compound & symmetry & case & theory & result \\
\hline
manganese cobalt germanide Mn$_{3}$Co$_{2}$Ge$_{5}$ & Cmmm, No. 65 & (010) facet & ML-r2SCAN & adsorption energy of F by r2SCAN -0.9 eV \\
niobium vanadium nitride NbV$_{4}$N$_{2}$ & P2$_{1}$/m, No. 11 & (100) facet & ML-BEEF-vdW, on RPBE's structures & adsorption energy of H by BEEF-vdW -0.9 eV \\
intermetallic Zr$_{2}$Mn$_{17}$ & Cm, No. 8 & (111) facet & an ML model of the study of adsorption in HSE06 (starting from r2SCAN+rVV10's structures) & adsorption energy of O by HSE06 -2.1 eV \\
intermetallic CoPd$_{3}$ & Pm$\bar{3}$m, No. 221 & (111) facet & ML-RPBE & adsorption energy of N by RPBE 0.5 eV \\
gallium niobium boride GaNbB$_{2}$ & Amm2, No. 38 & (001) facet & ML-RPBE & adsorption energy of H by RPBE -0.2 eV \\
cadmium zinc selenide CdZn$_{3}$Se$_{4}$ & P$\bar{4}$3m, No. 215 & (100) facet & an ML model of the study of adsorption in HSE06 (starting from r2SCAN's structures) & adsorption energy of CO by HSE06 -0.1 eV \\
Ba2CuF6 & I4/mmm & (001) surface & ML-r2SCAN & adsorption energy of O by r2SCAN 3.3 eV \\
Co$_{9}$In$_{3}$Ta$_{4}$As$_{3}$N & Pm$\bar{3}$m, No. 221 & (100) facet & an ML model of the study of adsorption in HSE06+D4 (starting from r2SCAN's structures) & adsorption energy of CO by HSE06+D4 -2.0 eV \\
bismuth copper oxide BiCu$_{7}$O$_{12}$ & Im$\bar{3}$, No. 204 & (310) facet & an ML model of the study of adsorption in HSE06+D4 (starting from r2SCAN's structures) & adsorption energy of H2O by HSE06+D4 -1.1 eV \\
intermetallic Ta$_{3}$NbFe$_{8}$ & R3m, No. 160 & (01$\bar{1}$8) facet & ML-r2SCAN & adsorption energy of NH3 by r2SCAN -1.3 eV \\
MoRu6Ni5 & Cmmm & (131) surface & ML-RPBE & adsorption energy of S by RPBE -2.2 eV \\
LaSb$_{3}$Se$_{6}$ & P2$_{1}$/m, No. 11 & (10$\bar{1}$) facet & ML-BEEF-vdW, on RPBE's structures & adsorption energy of CO by BEEF-vdW -0.1 eV \\
BaS2O7 & P21 & (001) surface & ML-RPBE & adsorption energy of O by RPBE 3.3 eV \\
palladium gold vanadium nitride PdAu$_{9}$V$_{12}$N$_{10}$ & Pm, No. 6 & (001) facet & ML-RPBE & adsorption energy of OH by RPBE 1.2 eV \\
barium cadmium oxide BaCdO$_{2}$ & I$\bar{4}$2d, No. 122 & (110) facet & ML-RPBE & adsorption energy of OOH by RPBE 3.7 eV \\
CsLiZrS3 & Cmcm & (001) surface & ML-r2SCAN & adsorption energy of H by r2SCAN 0.9 eV \\
copper gallium silicide Cu$_{14}$GaSi & Amm2, No. 38 & (100) facet & ML-RPBE & adsorption energy of C by RPBE 3.5 eV \\
Al$_{2}$Si$_{6}$Ge$_{4}$BAs$_{3}$ & Cc, No. 9 & (33$\bar{1}$) facet & ML-BEEF-vdW, on RPBE's structures & adsorption energy of H by BEEF-vdW -0.5 eV \\
intermetallic Mn$_{7}$Pd$_{9}$ & I4/mmm, No. 139 & (114) facet & ML-RPBE & adsorption energy of H by RPBE -0.3 eV \\
Mg2Ni5SbIrO13(101) & Pmmm & - & ML-RPBE & adsorption energy of O by RPBE 1.9 eV \\
intermetallic Nb$_{6}$BaRe$_{2}$ & C2/m, No. 12 & (001) facet & an ML model of the study of adsorption in HSE06 (starting from r2SCAN's structures) & adsorption energy of H2O by HSE06 -0.6 eV \\
intermetallic CoGa$_{2}$ & Immm, No. 71 & (001) facet & ML-RPBE & adsorption energy of CH3 by RPBE 0.7 eV \\
gold germanide AuGe & Fm$\bar{3}$m, No. 225 & (100) facet & ML-r2SCAN & adsorption energy of Cl by r2SCAN -0.7 eV \\
AlCaSbSe & R3m, No. 160 & (01$\bar{1}$8) facet & an ML model of the study of adsorption in HSE06 (starting from r2SCAN+rVV10's structures) & adsorption energy of S by HSE06 -0.8 eV \\